Properties predicted by machine learning for materials that may not exist (not simulated directly)

Within ML-r2SCAN, SmZn3Ga18Fe4Ge8 (P-3m1) (remark: 4f levels left out) is found to have an estimated band gap of 0.00 eV.
Ca8LaAu15O32 (R-3m) was studied in ML-r²SCANh, where its estimated band gap equals 2.80 eV.
C14H18N2O5Zn (C2/c) was studied in ML-r²SCAN+rVV10, where its estimated band gap equals 3.49 eV.
Within ML-r2SCAN, LiP5 (Pna2_1) is found to have an estimated band gap of 1.43 eV.
Ba3Sr3Ca8LaMn (Cm) was studied in ML-r2SCAN, where its estimated band gap equals 0.00 eV.
CdGeP (R-3m) was studied in ML-r2SCAN, where its estimated band gap equals 0.00 eV.
V2OsAl3 (P6_3/mmc) was studied in ML-PBEsol, where its estimated band gap equals 0.00 eV.
Within ML-r2SCAN, Ta4Nb5In (P4/mmm) is found to have an estimated band gap of 0.00 eV.
Within ML-r²SCAN+U, Sm2Gd2Cu2ZrO10 (P2_1/c) (remark: 4f levels left out) is found to have an estimated band gap of 1.68 eV.
Y7Si9Ru2Rh9 (P6_3mc) was studied in ML-r2SCAN, where its estimated band gap equals 0.00 eV.
ScB31N32 (C2/c) was studied in ML-r²SCAN+rVV10, where its estimated band gap equals 3.78 eV.
Within ML-r²SCAN+rVV10, Rb2LiGaBi2 (Ibam) is found to have an estimated band gap of 0.48 eV.
ScTl2CrMoO7 (R3) was studied in ML-r²SCAN+U, where its estimated band gap equals 1.22 eV.
Within ML-r2SCAN, LiSrCdInSe4 (P321) is found to have an estimated band gap of 1.84 eV.
MnCrCu2Au4S8 (Pm) was studied in ML-r2SCAN, where its estimated band gap equals 0.00 eV.
Rb3Li(O2)4 (I4/mmm) was studied in ML-r2SCAN, where its estimated band gap equals 0.12 eV.
Within ML-r2SCAN, LiCa3Ni8O16 (P1) is found to have an estimated band gap of 0.26 eV.
Y3IrSi2 (Pnma) was studied in ML-r2SCAN, where its estimated band gap equals 0.00 eV.
Within ML-r2SCAN, Sr5Ca3 (I4/mcm) is found to have an estimated band gap of 0.00 eV.
B2Au3Si (P2_1/m) was studied in ML-r2SCAN, where its estimated band gap equals 0.00 eV.
Y3MgRh3Zn2 (C2/m) was studied in ML-r2SCAN, where its estimated band gap equals 0.00 eV.
Within ML-r2SCAN, Cu4Ni7Ge (P4/mmm) is found to have an estimated band gap of 0.00 eV.
Within ML-r²SCAN+rVV10, GeSb2Br2 (P-3m1) is found to have an estimated band gap of 0.56 eV.
FrSb(PO4)2 (P-3) was studied in ML-r2SCAN, where its estimated band gap equals 3.98 eV.
Within ML-r²SCAN+U+rVV10, TlSnKI6 (P312) is found to have an estimated band gap of 1.08 eV.
Within ML-r²SCAN+rVV10, MgZn13P4Se8 (Fmm2) is found to have an estimated band gap of 1.44 eV.
Within ML-r2SCAN, Sr2Cu3Zn5 (P-31m) is found to have an estimated band gap of 0.00 eV.
Within ML-PBEsol, Y4ScSb3Te2 (Cmmm) is found to have an estimated band gap of 0.00 eV.
Hf2SnTe2 (I4/mmm) was studied in ML-optB88-vdW, where its estimated band gap equals 0.00 eV.
Within ML-r2SCAN, MnFe3GeSi3 (R3) is found to have an estimated band gap of 0.00 eV.
In7Au3Mg (P3m1) was studied in ML-r2SCAN, where its estimated band gap equals 0.00 eV.
Nd2V2CuGe5O18 (P2_1/c) was studied in ML-r²SCAN+U (remark: 4f levels left out), where its estimated band gap equals 1.45 eV.